1. CaGe2O5 in Pbam, (100) surface, from the bulk band edges: ML-HSE06 ionization potential 8.30 eV
2. Ag2Ni2Ta4TiY9 in P2/c, No. 13: ML-r2SCAN enthalpy of formation -0.05 eV atom⁻¹